Estimated by a model fitted to DFT

monoclinic HfO2, Fe on Hf's site next to a vacancy of Hf / ML-HSE06 / binding energy of the neutral pair: 0.49 eV
4H-SiC [P63mc], substitutional As on the C site next to a vacancy left by a missing Si atom / ML-HSE06 / binding energy of the pair in charge state -2: 3.88 eV
monoclinic ZrO2, one Ge atom in place of a host Zr atom directly beside the Ba_Zr substitutional defect / estimated HSE06 / binding energy, neutral complex from neutral partners: 1.46 eV
zinc-blende ZnS, complex of interstitial Li and the Ga_Zn substitutional defect at nearest-neighbour separation / ML-estimated HSE06 / stabilization energy of the pair in Ga_Zn(-1) + Li_i(+1) → Ga_Zn–Li_i(0): 0.98 eV
beta-Si3N4 [P63/m], C on Si's site next to C on Si's site / ML-HSE06 / binding energy in the neutral charge state: 0.48 eV
wurtzite GaN, zirconium on the gallium site next to a carbon atom at an interstitial site / surrogate HSE06 / binding energy (positive if they attract) (between neutral defects): 1.5 eV
monoclinic Ga2O3, Ga interstitial with F substituting for O as its nearest neighbour / ML-estimated HSE06 / binding energy (positive if they attract) (Fermi level at the host's own trapped hole's level): -1.16 eV
diamond cubic Si [Fd-3m], single O interstitial as a nearest neighbour of Ca substituting for Si / estimated HSE06 / binding energy for E_F pinned at the conduction band's bottom: 0.31 eV
α-quartz SiO2, Be-on-Si substitution as a nearest neighbour of a single Re atom replacing Si / surrogate HSE06 / binding energy (positive if they attract) (Fermi level at the valence band's top): 0.49 eV
wurtzite ZnO, substitutional Sr on the Zn site with one Cr atom in an interstitial position as its nearest neighbour / ML-estimated HSE06 / binding energy (positive if they attract) (Sr_Zn(0) + Cr_i(+3) → Sr_Zn–Cr_i(+3)): 0.06 eV
zinc-blende InP [F-43m], nearest-neighbour configuration of a single Co interstitial and a single P atom replacing In / surrogate HSE06 / binding energy associated with P_In(0) + Co_i(+1) → P_In–Co_i(+1): 0.8 eV
InGaZnO4 [P2/m], Al on In's site next to Be on In's site, an ordered alloy / ML-HSE06 / neutral binding energy: 0.12 eV
anatase TiO2, Fe-on-Ti substitution immediately neighbouring Re at a site normally held by Ti / estimated HSE06 / reaction energy gain for Fe_Ti(-1) + Re_Ti(+1) → Fe_Ti–Re_Ti(0): 0.17 eV
zinc-blende GaAs, Ba on the Ga site next to an As vacancy / estimated HSE06 / binding energy (positive if they attract) (Ba_Ga(-1) + v_As(+1) → Ba_Ga–v_As(0)): 1.84 eV
cubic Sc2O3, nearest-neighbour pair of one Y atom in place of a host Sc atom and B substituting for Sc / ML-predicted HSE06 / binding energy for all-neutral constituents: 0.4 eV
cubic BN, single W atom replacing B immediately neighbouring Ga substituting for B / ML-estimated HSE06 / binding energy (attraction positive) for Ga_B(-1) + W_B(-1) → Ga_B–W_B(-2): 0.73 eV
diamond-cubic Ge [Fd-3m], I substituting for Ge directly beside As substituting for Ge / ML-estimated HSE06 / binding energy (positive if they attract) (As_Ge(+1) + I_Ge(+1) + 2 e⁻ → As_Ge–I_Ge(0)): 0.83 eV
HfSiO4 [I41/amd], nearest-neighbour pair of one Si atom in place of a host Hf atom and Ge occupying one Hf site / ML-predicted HSE06 / charge-neutral pair binding energy: 0.29 eV
wurtzite AlN, C_N-Zn_Al pair / ML-estimated HSE06 / defect-pair binding energy for C_N(0) + Zn_Al(-1) → C_N–Zn_Al(-1): 0.51 eV
HfZrO4 [Pc], Ge on Hf's site next to Ge on Hf's site, an ordered alloy / ML-predicted HSE06 / binding energy with pair and constituents neutral: 0.37 eV
wurtzite BeO, Hf on Be's site next to interstitial Na / surrogate HSE06 / binding energy (Fermi level at mid-gap): -1.32 eV
rutile SnO2 [P42/mnm], interstitial Cr beside P at an O site / ML-estimated HSE06 / binding energy (positive if they attract) (Fermi level at the valence band's top): -3.17 eV
molybdenite (MoS2) [P63/mmc], nearest-neighbor pair of zinc in place of one molybdenum atom and oxygen in place of one sulfur atom / estimated HSE06 / binding energy in the neutral charge state: 0.38 eV
cuprite Cu2O, complex of P on the O site and a Cu vacancy / surrogate HSE06 / binding energy of the neutral pair: 2.01 eV